ML estimates for materials that may not exist:

We ran ML-r²SCAN on CuCa2O3 [No. 12] (at 300 K) and found that its τ_median of heat-conducting phonons is 6.3 ps. When Tl3AuI2 [No. 139] is calculated with ML-r²SCAN, the r2SCAN band gap before spin-orbit correction is 0.96 eV.